Surrogate-model predictions

hexagonal Ta4AlC3(0001) on a tetragonal NbIr(101) substrate by ML-r²SCAN+rVV10 -> work of separation 4.98 J m-2
hexagonal Ti2InN(0001) on a trigonal Ge2As2Te5(0001) substrate by ML-r²SCAN+rVV10 (remark: this method failed a lab check: work of separation) -> work of separation 2.41 J m-2
Fd-3m ZrW2(100) on Pm-3m CsCl(100) by ML-r²SCAN+rVV10 (remark: this method failed a lab check: work of separation) -> work of separation 0.9 J m-2
cubic PtAl(111) on a cubic Mo(111) substrate by ML-r²SCAN+rVV10 -> work of separation 4.51 J m-2
cubic Mo3Si(111) on a rhombohedral KSmS2(0001) substrate by ML-r²SCAN+rVV10 (remark: this method failed a lab check: work of separation) -> work of separation 0.52 J m-2
tetragonal V3S(100) on a tetragonal NbPd3(101) substrate by ML-r²SCAN+rVV10 -> work of separation 4.27 J m-2
P6/mmm BaAg5(10-10) on P-3m1 TiSe2(0001) by ML-r²SCAN+rVV10 -> work of separation 1.31 J m-2
tetragonal Gd2BiO2(001) on a tetragonal TaBO4(110) substrate by ML-r²SCAN+rVV10 (remark: this method failed a lab check: work of separation) -> work of separation 2.42 J m-2
F-43m InP(111)A on F-43m BeTe(111)B by ML-r²SCAN+rVV10 -> work of separation 1.94 J m-2
I41/amd Zr9S2(001) on I-42m Zr3GeO8(001) by ML-r²SCAN+rVV10 (remark: this method failed a lab check: work of separation) -> work of separation 2.79 J m-2
interface between Pb(001) and B-terminated YB2(0001) by ML-r²SCAN+rVV10 (remark: this method has passed no lab check, and failed one on pairs that react) -> work of separation 2.2 J m-2
tetragonal Sr2ZnN2(001) on a cubic MgO(100) substrate by ML-r²SCAN+rVV10 -> work of separation 0.51 J m-2